RhIr2Sn3 [P2_12_12]; ML-r²SCAN; V/N 18.9 Å^3/atom